## BiVSiO6 (Pc), (011) surface
ML-DFT (r2SCAN) results
E_surf: 0.57 J/m²

## CsMn2Br5 (P1), (10-1) surface
ML-r2SCAN+rVV10 results
E_surf: 0.24 J/m²

## As3Ni3Zn (#63), (100) surface
ML-DFT (r2SCAN) results
E_surf: 0.87 J/m²

## Ti3CdC (#221), (211) surface
ML-DFT (r2SCAN) results
E_surf: 2.52 J/m²

## Li2GeTe3 (#9), (010) surface
ML-DFT (r2SCAN) results
E_surf: 0.27 J/m²

## BiNp2Te3 (#115), (100) surface
ML-r2SCAN+rVV10 results
E_surf: 0.75 J/m²

## SrPd2Si2 (I4/mmm), (001) surface
ML-DFT-PBEsol results
E_surf: 1.22 J/m²

## BaHg2Sn2 (#129), (112) surface
ML-DFT (r2SCAN) results
E_surf: 0.47 J/m²

## Ag8BiGa7Te8S8 (P1), (010) surface
ML-DFT (r2SCAN) results
E_surf: 0.28 J/m²

## GeUTe6 (#6), (10-1) surface
ML-r2SCAN+D4 results
E_surf: 0.19 J/m²

## Cs3LaV2O8 (#164), (0001) surface
ML-r2SCAN+U results
E_surf: 0.29 J/m²

## ordered Sn0.25Ge0.75O2 (#71), (233) surface
ML-DFT (r2SCAN) results
E_surf: 1.19 J/m²

## Ni2GaGe3 (#160), (10-11) surface
ML-DFT (r2SCAN) results
E_surf: 1.00 J/m²

## Ti6Be2C7 (R-3m), (0001) surface
ML-DFT (r2SCAN) results
E_surf: 1.85 J/m²

## Ca3Pt2Ag3 (Cmcm), (001) surface
ML-DFT (r2SCAN) results
E_surf: 0.85 J/m²

## Ag2CaGeS4 (#82), (110) surface
ML-DFT (r2SCAN) results
E_surf: 0.48 J/m²